Machine-learning estimates, not calculations

ML-estimated r²SCAN+rVV10 gives a hexagonal V2AlC(0001)/B2 TiTc(110) stack a work of separation of 5.71 J/m².

ML-estimated r²SCAN+rVV10 gives a cubic SrN2O6(100)/cubic MgSe(100) stack a work of separation of 0.37 J/m².

ML-estimated r²SCAN+rVV10 gives a bcc W(111)/hexagonal VB2(10-11) stack a work of separation of 4.4 J/m².

ML-estimated r²SCAN+rVV10 gives a ferroelectric orthorhombic ZrO2(100)/cubic BaTe(100) stack a work of separation of 0.86 J/m².

ML-estimated r²SCAN+rVV10 gives a rock-salt HgPo(100)/cubic Si(100) stack (remark: this method failed a lab check: work of separation) a work of separation of 1.47 J/m².

ML-estimated r²SCAN+rVV10 predicts that a P-AuBr(001)/cubic MgSe2(100) stack has a work of separation of 0.2 J/m².

ML-estimated r²SCAN+rVV10 predicts that a monoclinic TaAs2(20-1)/fcc Au(100) stack has a work of separation of 1.9 J/m².

ML-estimated r²SCAN+rVV10 predicts that I41md NbP(001) on I-4 ZnGa2Se4(100) (remark: this method failed a lab check: work of separation) has a work of separation of 1.58 J/m².

ML-estimated r²SCAN+rVV10 gives P6/mmm ThIr5(11-21) on C2/m MgV2O6(001) (remark: this method failed a lab check: work of separation) a work of separation of 1.73 J/m².

ML-estimated r²SCAN+rVV10 gives a fluorite-type PrH2(110)/cubic ZnSe(110) stack (remark: this method failed a lab check: work of separation) a work of separation of 1.39 J/m².

ML-estimated r²SCAN+rVV10 gives a fcc Th(111)/orthorhombic Fe3C(110) stack a work of separation of 3.44 J/m².

ML-estimated r²SCAN+rVV10 predicts that an orthorhombic LaRh(111)/delafossite PtCoO2(0001) stack has a work of separation of 4.7 J/m².

ML-estimated r²SCAN+rVV10 gives a hexagonal LaCu2(10-11)/tetragonal HfH2(112) stack a work of separation of 1.95 J/m².

ML-estimated r²SCAN+rVV10 gives Tl(0001) on Ca-ended CaSnO3(010) (orthorhombic perovskite structure) (remark: this method failed a lab check: a work of adhesion's change between two substrates) a work of separation of 0.57 J/m².

ML-estimated r²SCAN+rVV10 predicts that a cubic NaBr(110)/rhombohedral RbHoSe2(10-14) stack has a work of separation of 0.42 J/m².

ML-estimated r²SCAN+rVV10 predicts that a fcc Ag(110)/orthorhombic InGaN2(100) [wurtzite (11-20)] stack (remark: this method failed a lab check: work of separation) has a work of separation of 1.44 J/m².